At the ML-G0W0 with spin-orbit coupling level, RbGeB$_{2}$ClF$_{6}$ (Cc) shows a predicted bandgap energy of 7.7 eV. At the ML-HSE06+SOC level, the In$_{0.3125}$Ga$_{0.6875}$As/Hg$_{0.25}$Zn$_{0.1875}$Mg$_{0.5625}$S interface, strained to GaAs (001) (remark: this method failed a lab check) shows a valence-band edge of In$_{0.3125}$Ga$_{0.6875}$As above that of Hg$_{0.25}$Zn$_{0.1875}$Mg$_{0.5625}$S of 1.8 eV. At the ML-r2SCAN+rVV10 with HSE06 band edges level, an yttrium dodecaboride (111) (Fm$\bar{3}$m)/strontium peroxide (001) (I4/mmm) stack (remark: this method failed a lab check) shows a barrier height Φ$_{Bn}$ of 3.3 eV. According to ML-r2SCAN+rVV10, a silicon disulfide (010) (Ibam)/lithium(100) (Im$\bar{3}$m) junction (remark: this method failed a lab check) has a work of separation of 0.7 J/m2. At the ML-HSE06+SOC level, the In$_{0.25}$Al$_{0.75}$Sb/In$_{0.625}$Al$_{0.375}$As$_{0.5}$Sb$_{0.5}$ interface, strained to InAs (001) (remark: this method failed a lab check) shows a conduction-band edge of In$_{0.625}$Al$_{0.375}$As$_{0.5}$Sb$_{0.5}$ above that of In$_{0.25}$Al$_{0.75}$Sb of -0.6 eV. At the ML-r2SCAN level, amorphous titanium lanthanum oxynitride (La/(Ti+La) = 0.06, N/(N+O) = 0.85) (remark: a learned potential made the glass) shows an ε(0) of 34. At the ML-r2SCAN+rVV10 level, Mg2GeS3 (P-3m1) (remark: without LO-TO splitting) shows a highest optical phonon frequency at Γ of 344 cm⁻¹. According to ML-r2SCAN, Au$_{2}$Sr$_{6}$Ge (Fmmm) has a shear modulus G of 14 GPa. At the ML-r2SCAN+rVV10 level, a magnesium(10$\bar{1}$0) (P6$_{3}$/mmc)/GST124(0001) (R$\bar{3}$m) junction (remark: this method failed a lab check) shows a work of separation of 0.7 J/m2. According to ML-r2SCAN+rVV10, Al$_{3}$YO$_{6}$(111) surface (Ia$\bar{3}$) has an ionization potential of 6.4 eV. At the ML-G0W0 with spin-orbit coupling level, NbLiS$_{2}$ (R3m) shows a predicted bandgap energy of 1.2 eV. At the ML-r2SCAN on a learned potential's paths level, vanadium diffusion via vacancies in SnNi$_{9}$V$_{2}$ (P6$_{3}$mc) (path: the easiest) shows a migration energy barrier of 1.9 eV. At the ML-r2SCAN level, Ba$_{2}$ClF$_{3}$(001) surface (P4/nmm) shows an ionization potential of 7.8 eV. At the ML-r2SCAN+rVV10 level, P213 CoSi(111) on Pnma YScO3(001) (remark: this method failed a lab check) shows a work of separation of 2.2 J/m2. According to an ML model of a learned potential, a-Ge$_{0.14}$Si$_{0.05}$As$_{0.28}$Te$_{0.53}$ has a volumetric mass density of 5.1 g cm⁻³. At the ML-r2SCAN with HSE06's shift level, a-Sn$_{0.25}$Ge$_{0.43}$Te$_{0.32}$ (remark: a learned potential made the glass; this method failed a lab check) shows a predicted Tauc gap of 0.3 eV. According to ML-DD-RSH-CAM, an As-site vacancy in ScNb$_{2}$O$_{9}$As (P2$_{1}$2$_{1}$2$_{1}$) (remark: further charges may be stable) has an acceptor ionization energy (-/0) of 3.0 eV. According to ML-r2SCAN, La4RuSi (C2/c) has a shear modulus G of 16 GPa. At the ML-r2SCAN on a learned potential's paths level, Ir$_{\mathrm{i}}$ diffusion in IrSn$_{8}$NbTi$_{10}$Ta$_{14}$ (P4/mmm) (path: the easiest) shows a migration energy barrier of 0.9 eV. At the ML-r2SCAN+rVV10 level, the interface between vanadium(110) and anti-CdI2-structured tantalum hemicarbide (01$\bar{1}$2) (remark: this method failed a lab check) shows a work of separation of 4.5 J/m2. At the ML-r2SCAN with HSE06 band edges level, Nb incorporated on the Mo sublattice in dibismuth trimolybdenum dodecaoxide (P2$_{1}$/c) (under the most favorable growth conditions for the defect) (remark: further charges may be stable) shows an energy of defect formation with the Fermi level at the gap centre of 1.5 eV. At the ML-r2SCAN level, LiIr4H3Br8 (Pm) shows a B$_{0}$ of 21 GPa. According to ML-r2SCAN, TlFr$_{2}$F$_{5}$ (P4/mmm) has an electronic part of the relative permittivity at the r²SCAN level of 2.3. At the ML-r2SCAN+U level, CrSr$_{2}$O$_{4}$ (Pna2$_{1}$) shows an electron band mass of 9 m0. According to ML-r2SCAN, Ca$_{4}$CuO$_{5}$ (C2/m) (300 K) has an isotopically pure κ$_{ph}$ of 7 W m⁻¹ K⁻¹. At the ML-r2SCAN+rVV10 level, Fm-3m Fe3Si(111) on P3221 SiO2(10-11), fit 2 (remark: this method failed a lab check) shows a work of separation of 2.6 J/m2. According to ML-HSE06+SOC, Al0.375Ga0.625P/GaP on Al0.5Ga0.5P(110) (remark: this method failed a lab check) has a valence-band edge of Al$_{0.375}$Ga$_{0.625}$P above that of GaP of -0.2 eV. At the ML model of the study of a defect (r2SCAN+rVV10, against HSE06's band edges, with one trapped carrier's self-interaction removed) level, Fe incorporated on the Al sublattice in Al$_{2}$Ba$_{4}$Te$_{2}$Se$_{5}$ (P4/mbm) (remark: further charges may be stable) shows a ΔH$_{f}$ of the defect at E$_{F}$ = E$_{VBM}$ + E$_{g}$/2 in its most favorable growth limit of 0.1 eV. According to an ML model of the study of adsorption in HSE06 (starting from r2SCAN's structures), Al$_{2}$Pt$_{3}$Sr$_{3}$(001) surface (Cmcm) has a ΔE$_{ads}$(COOH) at the HSE06 level of -1.9 eV. According to ML-r2SCAN with HSE06 band edges, Al incorporated on the Ti sublattice in Sn$_{3}$TiO$_{8}$ (Immm) (under the most favorable growth conditions for the defect) (remark: further charges may be stable) has an energy of defect formation with the Fermi level at the gap centre of 0.5 eV. According to ML-r2SCAN+rVV10 with HSE06 band edges, 1L MoSSe (Se side down) supported on lead(110) (remark: this method failed a lab check) has a barrier height Φ$_{Bn}$ of 0.6 eV. At the ML-r2SCAN, quasi-harmonic to first order level, ordered Ti$_{0.25}$Hf$_{0.75}$N (P6$_{3}$mc) shows an α$_{V}$/3 at 300 K (r2SCAN) of 6 10⁻⁶/K.